Properties predicted by machine learning for possibly hypothetical materials (not simulated directly)

- Tl2Pb2O3 (R-3m), at 300 K: ML-r²SCAN κ_L (isotopically pure) 1.28 W/mK
- Mo2SiN (P63/mmc), (0001) surface: ML-r²SCAN vacuum work function 5.31 eV
- HoPt2Ag (Pmma), (001) surface: an ML model of the study of adsorption in HSE06+D4 (starting from r²SCAN's structures) E_ads of CO (HSE06+D4) -1.08 eV
- KGdS2 (R-3m), (10-14) surface, from the bulk band edges: ML-HSE06 ionization energy 5.44 eV